# Output of a DFT surrogate for known or invented materials (not calculations)

[ML-HSE06 with spin–orbit coupling] In₀.₄₃₇₅Al₀.₁₈₇₅Ga₀.₃₇₅As₀.₂₅P₀.₇₅/InAsP (87.5% P) heterojunction, coherently strained to (110)-oriented GaAs (remark: this method failed a lab check): conduction band offset of InAs₀.₁₂₅P₀.₈₇₅ with respect to In₀.₄₃₇₅Al₀.₁₈₇₅Ga₀.₃₇₅As₀.₂₅P₀.₇₅ = -0.40 eV
[ML-PBEsol] trigonal K₂Mo₂O₇ (P-3): bulk modulus B = 26.4 GPa
[ML-r²SCAN, quasi-harmonic to first order] tetragonal FeNi₃ (I4/mmm): r²SCAN orientation-averaged coefficient of linear thermal expansion at room temperature = 10.8 ×10⁻⁶ K⁻¹
[ML-r²SCAN] tetragonal ordered Mg₀.₅Hg₀.₂₅Zn₀.₂₅S (I-42m): isotope-pure κph at room temperature, averaged over directions (BTE, r2SCAN) = 4.1 W/(m K)
[ML-r²SCAN+rVV10] orthorhombic ordered Rb₀.₂K₀.₈Cl (Immm): predicted VBM–CBM gap = 5.65 eV
[ML-r²SCAN+rVV10] TlBeCrS3 (Cmcm), at 300 K: isotopically pure κph = 3.11 W/(m K)
[ML-r²SCAN+rVV10] Rb4HgP2 (R-3m), at 300 K: isotopically pure κph = 1.05 W/(m K)
[ML-r²SCAN] tetragonal Cu₂InY₅ (I4/mcm): ωp = 2.04 eV
[ML-r²SCAN] orthorhombic ordered Sr₀.₅Ba₁.₅Si (Pmc2₁), at T = 300 K: isotopically pure κph = 0.89 W/(m K)
[ML-r²SCAN+rVV10] Fm-3m YH₂(111)/Pm-3m SrTiO₃(110) interface (remark: this method failed a lab check): work of separation (WoS) = 1.58 J/m^2
[ML-r²SCAN] largely disordered Cu₃Hf gate electrode on amorphous ZrO₂, with 7 O/nm² at the interface (remark: a learned potential made the glass; this method failed a lab check): gate electrode EWF = 3.88 eV
[an ML model of a dielectric-dependent hybrid with spin–orbit coupling] Ba₀.₅Pb₀.₅HfO₃/LaScO₃ heterojunction, coherently strained to (001)-oriented SrTiO₃ (remark: this method failed a lab check): valence band offset of Ba₀.₅Pb₀.₅HfO₃ with respect to LaScO₃ = 0.50 eV